At the ML-r2SCAN meta-GGA level, crystalline Zr on amorphous Al2O3 with 7 O/nm² between them (remark: a learned potential made the glass; this method failed a lab check) shows an effective work function of 3.5 eV. At the ML-r2SCAN+rVV10 with HSE06 band edges level, SrF2(111)/IrF3(0001) shows a barrier height for holes going from SrF2 to IrF3 of -3.3 eV. According to ML-r2SCAN meta-GGA, Sb-doped Ta at 800 K has an intergranular segregation free energy of -0.7 eV. According to ML-r2SCAN with HSE06 band edges, carbon replacing nitrogen in Ca4SrSi2N6 [Fddd] (under the most favorable growth conditions for the defect) (remark: further charges may be stable) has a ΔHf (EF = E_VBM + Eg/2) of 1.0 eV. At the ML-HSE06 on a learned potential's paths level, calcium vacancy (v_Ca) diffusion in calcium niobium oxide (Ca2Nb2O7) [Cmc21] (ion charge: 2, path: the easiest) shows a barrier height for migration of 1.9 eV. At the ML-r2SCAN meta-GGA level, Rh2Sb on InAs(001) shows an energy per unit interface area of 0.6 J m-2. According to ML-r2SCAN meta-GGA, HfZrNi2Cu2In2 [P-4m2] has a G of 58 GPa. According to ML-DFT (PBEsol), intermetallic SrAg3Al3 [P21/m] has a G of 30 GPa. According to ML-r2SCAN meta-GGA, an intermetallic HfAl12Ga15Co6(001) slab [C2/m] has a surface energy of 1.1 J m-2. At the ML-r2SCAN meta-GGA level, Cd-doped Al at 900 K shows an intergranular segregation free energy of -0.4 eV. At the ML-r2SCAN+rVV10 with HSE06 band edges level, ScNiSb(110) contacted by Ni2B(110) (remark: this method failed a lab check) shows an n-SBH of 0.3 eV. At the ML-r2SCAN+rVV10 level, a two-layer MoFeCl5 slab (remark: this method failed a lab check) shows an interlayer separation energy of 0.21 J m-2. According to ML-r2SCAN+rVV10 with HSE06 band edges, ZnGa2O4(111)/GaS(0001) has a barrier height for holes going from ZnGa2O4 to GaS of 0.5 eV. According to ML-r2SCAN meta-GGA, Mn in Ni at 400 K has an intergranular segregation free energy of -0.2 eV. At the ML-HSE06 hybrid DFT level, vanadium replacing zinc in ZnGeAs2 [I-42d] (remark: further charges may be stable) shows a (0/+) level relative to the valence band maximum of 0.5 eV. According to ML-HSE06 hybrid DFT, PaPdGe [P6/mmm] has a predicted bandgap of 0.0 eV. According to ML-r2SCAN meta-GGA, CaBeFe17As34 [C2/m] has a G of 97 GPa. At the ML-DFT (PBEsol) level, zirconium silver lead oxide (Zr6Ag7Pb7O15) [Cm] shows a resistivity ρ at 300 K of 26 micro-ohm cm. At the ML-r2SCAN+rVV10 level, P4/mbm Nb3B2(100) on P42/mnm IrO2(110) (remark: this method failed a lab check) shows a work of interfacial separation of 4.9 J m-2. According to ML-HSE06 hybrid DFT, the (100) surface of Ca2Ti3O8 [P1] (from the bulk band edges) has an ionization potential (IP) of 6.0 eV. At the ML-HSE06 hybrid DFT level, a-(SrO)0.37(TiO2)0.25(MgO)0.2(SiO2)0.18 (remark: a learned potential made the glass) shows a predicted Eg including tail states of 4.8 eV. At the ML-r2SCAN+rVV10 level, the (110) surface of Sc2Al3 [Fdd2] shows a work function of 4.0 eV. At the ML-r2SCAN and r2SCAN+rVV10 level, Cr4SeS5 [C2] shows a low-frequency dielectric constant of 14. At the ML-HSE06 hybrid DFT level, intermetallic CaAg6Sn2 [P4/mmm] shows a predicted bandgap of 0.0 eV.